Surrogate-model predictions

Q: What does estimated HSE06 give for the Ga_In-Zn_Ga pair in crystalline InGaZnO4, with Ga and Zn ordered in rows?
A: The stabilization energy of the pair in Ga_In(+1) + Zn_Ga(0) → Ga_In–Zn_Ga(+1) is 0.23 eV.

Task: estimate the surrogate HSE06 result for Mo occupying one Sn site paired with a single F atom replacing O at nearest-neighbour distance in alpha-SnO (remark: shallow levels aren't counted).
Answer: ε(+2/+1) above the valence band maximum 0.19 eV

Q: What does ML-predicted HSE06 give for substitutional Y on the Mg site in the first coordination shell of Ti substituting for Mg in rock-salt MgO (remark: shallow levels aren't counted)?
A: The ε(0/-1) − E_V is 6.42 eV.

Q: What does estimated HSE06 give for a nearest-neighbor pair of Ti replacing a Zn atom and substitutional Ag on the Zn sublattice in sphalerite (ZnS)?
A: The binding energy (positive if they attract) (Ag_Zn(-1) + Ti_Zn(0) → Ag_Zn–Ti_Zn(-1)) is 0.11 eV.

Task: estimate the ML-estimated HSE06 result for the complex formed by nitrogen at a substitutional site and vanadium at a substitutional site in cubic diamond (carbon).
Answer: binding energy (positive if they attract) (Fermi level at the valence band's top) 0.44 eV

Task: estimate the ML-r2SCAN result for As migration by the interstitial mechanism in ZrSiO4 in I41/amd (zircon-type, charge +1).
Answer: migration energy 0.64 eV

Q: What does ML-HSE06 give for S occupying one P site immediately neighbouring F at a site normally held by P in zinc-blende InP (remark: shallow levels aren't counted)?
A: The ε(+3/+1) − E_V is 0.53 eV.

Q: What does ML-predicted HSE06 give for the Cd_In-Cu_In pair in c-In2O3 (remark: shallow levels aren't counted)?
A: The ε(-2/-3) above the valence band maximum is 2.35 eV.